Estimates from a network trained on simulations for possibly hypothetical materials (not simulated directly)

ScPaS4 (C2/m); ML-r2SCAN+rVV10 (remark: without LO-TO splitting); highest phonon wavenumber at q = 0 (without LO–TO splitting): 347 cm^-1
Sr2Cu4InSn3 (P-4m2); ML-DFT (r2SCAN) (remark: without LO-TO splitting); highest phonon wavenumber at q = 0 (without LO–TO splitting): 189 cm^-1
BiBaI₂ (R3̄); ML-r2SCAN+rVV10 (remark: without LO-TO splitting); highest phonon wavenumber at q = 0 (without LO–TO splitting): 131 cm^-1
TiSrSi₃O₉ (P6̄c2); ML-DFT (r2SCAN) (remark: without LO-TO splitting); highest phonon wavenumber at q = 0 (without LO–TO splitting): 1134 cm^-1
Cu₃H₁₆C₁₅S₆N₁₃ (P2₁/c); ML-DFT (r2SCAN) (remark: without LO-TO splitting); highest phonon wavenumber at q = 0 (without LO–TO splitting): 3450 cm^-1
Rb2SrCr2O8 (R-3m); ML-r2SCAN+U (remark: without LO-TO splitting); highest phonon wavenumber at q = 0 (without LO–TO splitting): 962 cm^-1
Mn₂U₂LiKS₆ (P2₁); ML-DFT (r2SCAN) (remark: without LO-TO splitting); highest phonon wavenumber at q = 0 (without LO–TO splitting): 343 cm^-1
BiBa₃O₅ (C2); ML-PBEsol+U (remark: without LO-TO splitting); highest phonon wavenumber at q = 0 (without LO–TO splitting): 539 cm^-1